Properties predicted by machine learning for possibly hypothetical materials (not calculations).

CoTi3Sn2(NO4)6 (space group #1) by ML-r2SCAN+U and HSE06 -> static k value 13.6
KGd(SO4)2 (space group #2) by ML-r2SCAN0 -> static k value 7.6
Ra2CaWO6 (space group #5) by ML-r2SCAN -> static k value 24.2
NiSbF5 (space group #2) by ML-r2SCAN+U and HSE06 -> static k value 9.8
MgHgTe2 (space group #33) by ML-r2SCAN -> static k value 12.2
BaSr2Hf3O9 (space group #164) by ML-r2SCAN -> static k value 47.8
LuAlO3 (LuAP) (space group #206) by ML-r2SCAN -> static k value 13.4
Rb2SrPb2S4 (space group C2/m) by ML-r2SCAN and r2SCAN+rVV10 -> static k value 13.2
RbAgUSe3 (space group Cmcm) by ML-r2SCAN+rVV10 and HSE06 -> static k value 11.8
AgScF5 (space group #156) by ML-r2SCAN and HSE06 -> static k value 8.7
Ti4V2O9 (space group Cc) by ML-r2SCAN+U, with HSE06's ε∞ -> static k value 22.0
MgSiAsN (space group I212121) by ML-r2SCAN -> static k value 10.3
Ba3MoN4 (space group #31) by ML-r2SCAN -> static k value 14.9
CoGa3P4 (space group #215) by ML-r2SCANh -> static k value 12.7
Mg4O(AsO4)2 (space group Pna21) by ML-r2SCAN and HSE06 -> static k value 7.4
Sr3SiO (space group #74) by ML-r2SCAN -> static k value 31.7